# Predictions of a model fitted to DFT for known or invented materials (not first-principles results)

formula  space group  theory  remark  result
(112) tetragonal Cu1 Ir3 surface  I4/mmm, tetragonal  ML-r²SCAN  -  E_vac − E_F 5.35 eV
Cs2Rh3Se4  Fmmm  ML-r²SCAN  -  effective mass (holes) 2.42 m0
Sc9MnZn2Fe16Co8  R3m  ML-r²SCAN  -  unscreened plasma frequency 2.55 eV
PbHfO₃/Ba₀.₅Sr₀.₅Hf₀.₂₅Ti₀.₇₅O₃, coherently strained to (001)-oriented Ca₀.₅Pb₀.₅Zr₀.₅Hf₀.₅O₃  -  an ML model of a dielectric-dependent hybrid with spin–orbit coupling  this method failed a lab check  conduction band offset ΔE_c (positive if lower in PbHfO₃) -0.61 eV
B2 TbMg(110) on a rhombohedral NaInS₂(10-14) substrate  -  ML-r2SCAN+rVV10 with HSE06 band edges  this method failed a lab check; 4f levels left out  Schottky barrier height for electrons 0.06 eV
(100) orthorhombic Ba3 P3 Sc1 surface  Pnma, orthorhombic  ML-r²SCAN  -  specific surface energy 0.53 J/m^2
amorphous Zn47Ge24W18Al11 oxide  -  ML-r2SCAN+rVV10  a learned potential made the glass  ρ 5.31 g cm⁻³
cubic CaSe(100)/SiO₂(101) [P4₃2₁2]  -  ML-r2SCAN+rVV10 with HSE06 band edges  -  valence band offset ΔE_v (positive if lower in SiO₂) 3.09 eV
orthorhombic B2 Os1 Sc1  Pnma, orthorhombic  ML-r²SCAN  -  electrical resistivity at 300 K 132 micro-ohm cm
amorphous TaZrHfOx (Ta:Zr:Hf = 58:32:10)  -  ML-r2SCAN with HSE06's shift  a learned potential made the glass; this method failed a lab check  estimated optical band gap (Tauc) 4.76 eV
(210) orthorhombic H3 K1 Sn1 surface  Pnma, orthorhombic  ML-r²SCAN  -  VBM depth below vacuum 4.52 eV
amorphous NdNbO4 on 4H-SiC  -  ML-r2SCAN with hybrid band edges  a learned potential made the glass; this method failed a lab check; 4f levels left out  CBO (NdNbO₄ minus 4H-SiC) -0.16 eV